Output of a DFT surrogate for known or invented materials:

When the (100) facet of Rh7Ge in #225 is calculated with ML-r2SCAN, the work function Φ is 4.77 eV.

When the (170) surface of La5As3 in Cmcm is calculated with ML-r2SCAN+rVV10, the work function Φ is 2.86 eV.

We ran ML-r2SCAN on the (221) surface of Ta3Sb in Pm-3n and found that its work function Φ is 3.91 eV.

When the (001) facet of W3Ni in #6 is calculated with ML-r2SCAN, the work function Φ is 4.84 eV.

We ran ML-r2SCAN on the (130) facet of U2TiC2 in #64 and found that its work function Φ is 2.86 eV.

We ran ML-r2SCAN on the (105) facet of Ag4Zn3 in #139 and found that its work function Φ is 4.47 eV.

When the (10-17) facet of Sc2SnTe in #166 is calculated with ML-r2SCAN, the work function Φ is 4.23 eV.

We ran ML-r2SCAN+rVV10 on the (001) facet of CaY4Ge4Te in #59 and found that its work function Φ is 3.17 eV.

When the (112) facet of Th2Au2Sn in #127 is calculated with ML-r2SCAN, the work function Φ is 3.50 eV.

We ran ML-r2SCAN+rVV10 on the (11-2) facet of NaV3S6 in #2 and found that its work function Φ is 5.37 eV.

We ran ML-r2SCAN on the (211) facet of niobium monoboride (NbB) in #62 and found that its work function Φ is 3.95 eV.

We ran ML-r2SCAN on the (110) facet of Zr15Fe3Sn2B9 in #119 and found that its work function Φ is 3.86 eV.